Estimates, from a fitted model

compound | ML-estimated atomic volume Ω [Å³]
SrHgP3Se3O3 21.5
ScCuAu2 16.37
Na4Rb5B3O9 15.20
CeNdP2O8 12.56
orthorhombic AgGdCO4 (Pcca, orthorhombic) 12.85
YPt2Cd2 20.2
KCrP2O7 12.74
LiPt2Ga 13.48
Rb4P6Te3O24 15.53
orthorhombic SmMg2GaSe5 (Cmc21, orthorhombic) 23.9
Sm3Co5O12 11.11
SrCdP2O7 12.90
monoclinic RbAs2H7C2F6 (C2/c, monoclinic) 12.40
Gd4Si2Se3O7 15.51
La2Ni4O9 11.44
PH3C5NO3 10.94
monoclinic MoC4O4F2 (C2/c, monoclinic) 14.37
monoclinic Na2MnH12S2O14 (P21/c, monoclinic) 9.66
In0.7P0.3 24.7
Na3Dy14W6S36 20.3
Y5Ni5Al12Ru4P6 15.83
cubic K2Mg2S2.94Te0.06O12 (P213, cubic) 13.00
Hf2InO 16.68
Sb3C6O6F11 14.86
monoclinic Sm7Se6Cl9 (P2/c, monoclinic) 25.5
K3LiW2O8 16.92
iron(III) selenide (Fe2Se3) 18.20
Ca2Si9Pt3 17.11
SrNi5 14.46
Eu4Ag8As7 21.7
Sr2MnCuSeO3 15.26
Sr2Ga9As3 21.9